# Values estimated by a neural network for materials that may not exist (not first-principles results)

[ML-r2SCAN+rVV10] zinc tin antimonide [I-42d, #122]: reflectivity at 650 nm = 42.5 %